Estimates, from a fitted model

Columns: ML-estimated band gap energy [eV]; ML-estimated heat of formation [eV atom⁻¹]
TeCrO5 is 2.01, -1.52
Ba1.724H2.447Br0.95Cl0.05 is 3.14, -1.24
Rb2S0.06Te0.94 is 2.71, -1.19
As2Cd0.2Mg2.8 is 1.78, -0.71
Ho4 S11 Se1 Zr3 is 1.63, -2.04
tetragonal Ba2 Ho1 S6 Sb1 (I4/m, tetragonal) is 1.97, -1.70
In0.19Ga0.81P is 2.25, -0.48
Ag1 Bi2 K1 S4 is 1.05, -0.53